Neural-network predictions for materials that may not exist

[ML-r2SCAN+rVV10] CsYS2 in P63/mmc: electron effective mass along the c axis = 0.56 m_0
[ML-r2SCAN] strontium aluminum fluoride in Immm: electron effective mass along the c axis = 0.57 m_0
[ML-r2SCAN+rVV10] Mg9Zn2Cd8Te14S5 in P21: electron effective mass along the c axis = 0.201 m_0
[ML-r2SCAN] KTa2F11 in Ibam: electron effective mass along the c axis = 13.3 m_0
[ML-r2SCAN] Cu3As2P4O18 in P63: electron effective mass along the c axis = 9.5 m_0
[ML-r2SCAN] Al7S10 in R32: electron effective mass along the c axis = 1.07 m_0
[ML-r2SCAN+rVV10] Rb2NaInSb2 in Ibam: electron effective mass along the c axis = 0.53 m_0
[ML-r2SCAN+U] TlCuF6 in R-3: electron effective mass along the c axis = 4.8 m_0